Formula; Functional; Remark; E_form [eV atom⁻¹]
a-Mo–Ta–B (63 at.% Mo, 25 at.% Ta and 12 at.% B); ML-r2SCAN; a learned potential made the glass; 0.13
non-crystalline silicon hafnium oxide (Hf/(Si+Hf) = 0.08); ML-r²SCAN+rVV10; a learned potential made the glass; -3.02
non-crystalline indium tin oxide (In0.61Sn0.39O1.695); ML-r²SCAN+rVV10; a learned potential made the glass; -1.77
amorphous W79Si21 oxynitride with 61% N; ML-r²SCAN+rVV10; a learned potential made the glass; -1.30
non-crystalline Si-Y-O-N (cation ratio Si:Y = 97:3, N/(N+O) = 0.42); ML-r²SCAN+rVV10; a learned potential made the glass; -2.07
non-crystalline Sb–Se–S (53 at.% Sb, 24 at.% Se and 23 at.% S); ML-r²SCAN+rVV10; a learned potential made the glass; -0.10
amorphous Hf87Cu10Co3 oxide; ML-r²SCAN+rVV10; a learned potential made the glass; -3.51
non-crystalline Ta–Se–S (10 at.% Ta, 82 at.% Se and 8 at.% S); ML-r²SCAN+rVV10; a learned potential made the glass; -0.13
non-crystalline Ba–C–O (65 at.% Ba, 28 at.% C and 7 at.% O, density 2.451 g/cm³); ML-r²SCAN+rVV10; a learned potential made the glass; -0.35
amorphous Hf63B25Co12; ML-r2SCAN; a learned potential made the glass; -0.23
non-crystalline Ba-Ca-O-N (cation ratio Ba:Ca = 71:29, N/(N+O) = 0.42); ML-r²SCAN+rVV10; a learned potential made the glass; -1.80
amorphous Ti60Zr33N7; ML-r2SCAN; a learned potential made the glass; -0.13
non-crystalline GaSiSnOx (Ga:Si:Sn = 88:8:4); ML-r²SCAN+rVV10; a learned potential made the glass; -2.07
non-crystalline La0.57Ti0.35Al0.08Ox; ML-r²SCAN+rVV10; a learned potential made the glass; -3.61
non-crystalline Ge0.48Hf0.31Ta0.21Ox; ML-r²SCAN+rVV10; a learned potential made the glass; -2.59
a-Ti–Zr (77 at.% Ti and 23 at.% Zr); ML-r2SCAN; a learned potential made the glass; 0.13
non-crystalline Al0.34Si0.3B0.24Zr0.12Ox; ML-r²SCAN+rVV10; a learned potential made the glass; -3.01
non-crystalline KGeOx (K:Ge = 84:16); ML-r²SCAN+rVV10; a learned potential made the glass; -1.80
non-crystalline SiLiBOx (Si:Li:B = 81:11:8); ML-r²SCAN+rVV10; a learned potential made the glass; -2.90
a-La–Ni–B (78 at.% La, 5 at.% Ni and 17 at.% B); ML-r2SCAN; a learned potential made the glass; -0.04
amorphous In82Mg12Se6 oxide; ML-r²SCAN+rVV10; a learned potential made the glass; -1.90
non-crystalline Ga–Ge–Te–S (10 at.% Ga, 32 at.% Ge, 44 at.% Te and 14 at.% S); ML-r²SCAN+rVV10; a learned potential made the glass; -0.11
non-crystalline Bi0.51Te0.49Ox; ML-r²SCAN+rVV10; a learned potential made the glass; -1.24
non-crystalline La0.6Si0.37Ti0.03Ox; ML-r²SCAN+rVV10; a learned potential made the glass; -3.52
non-crystalline Sn0.46Al0.27In0.22Hf0.05Ox; ML-r²SCAN+rVV10; a learned potential made the glass; -2.22
amorphous La87Si13 oxynitride with 40% N; ML-r²SCAN+rVV10; a learned potential made the glass; -2.70
non-crystalline aluminum gallium indium oxide (Ga/(Al+Ga+In) = 0.42, In/(Al+Ga+In) = 0.15); ML-r²SCAN+rVV10; a learned potential made the glass; -2.48
non-crystalline Ta0.54Al0.46Ox; ML-r²SCAN+rVV10; a learned potential made the glass; -3.09
non-crystalline Si0.111C0.889:H (28 at.% H, density 1.864 g/cm³); ML-r²SCAN+rVV10; a learned potential made the glass; 0.27
non-crystalline Te0.67Ta0.3Ge0.03Ox; ML-r²SCAN+rVV10; a learned potential made the glass; -1.75
amorphous Hf50Al31Ti19 oxide; ML-r²SCAN+rVV10; a learned potential made the glass; -3.51
amorphous Pt54Co34Zr12; ML-r2SCAN; a learned potential made the glass; -0.35